Estimates, from a fitted model

For each compound: ML-estimated band-gap energy [eV]; ML-estimated Debye temperature θ_D [kelvins]
K3La0.98Ce0.02P2O8 7.58, 399
NaGdS3 2.20, 245
Cu0.735Ga0.71Sn0.057Ge0.228S2 2.01, 319
GaAs0.03P0.97 2.22, 440
Sr2AlAgS4 2.85, 280
Rb2AgBi0.1Sb0.9Br6 2.11, 141
Na2Zn0.9Cd0.1Ge2Se6 (I4/mcm) 2.35, 187
Fe4Nb6N12O 0.89, 538
CsLaSiS4 4.03, 208
Mo0.92W0.08O3 2.79, 382
Ba4BiInO8 2.20, 302
C6S4.4O0.6I2N2 2.26, 169
Sc0.03Al0.97N 6.00, 926
Ca2MnSe2O 2.22, 282
Rb0.8Li0.2O2 1.87, 201
Ba2Li2Cr2B6S15 1.90, 290
MnBa2O4 1.39, 342
Ba2ScV3O11 2.90, 355
LiNb3(LuO3)4 2.25, 414
K2Zn3Te4 (Ibam) 2.55, 170
NaLaGeS4 3.28, 242
Lu0.98La0.02Ta3O9 4.14, 427
CsAlTe2 2.76, 115
Sr0.7Ba0.3I2 5.05, 132